Ni4Sm7La3 (C2/m)
functional: ML-DFT (r2SCAN)
remark: 4f levels left out
predicted band gap: 0.00 eV

CoRhMoCr (P2_12_12)
functional: ML-DFT (r2SCAN)
predicted band gap: 0.00 eV

InGa18Rh16 (Immm)
functional: ML-DFT (r2SCAN)
predicted band gap: 0.00 eV

C12H16N2O2S (P2/c)
functional: ML-r2SCAN+rVV10
predicted band gap: 3.36 eV